Machine-learning estimates, not calculations

orthorhombic ZrPtGe(101) on tetragonal MoO₂(100) was studied in surrogate r2SCAN+rVV10, where its W_sep equals 2.26 J m⁻².